| Formula | Space group | Theory | Single-crystal elastic constant C33 [GPa] |
|---|---|---|---|
| ordered MgTe0.5S0.5 | P4mm, no. 99 | ML-r²SCAN+rVV10 and HSE06 | 57 |